Estimates for ideal, clean interfaces

* hexagonal NiAs(10-10)/cubic VH2(110) stack: ML-r2SCAN+rVV10 separation work 1.89 J/m2
* P-31c Ti6O(10-10) on R-3m ScAlCO(01-12): ML-r2SCAN+rVV10 (remark: this method failed a lab check: work of separation) separation work 2.14 J/m2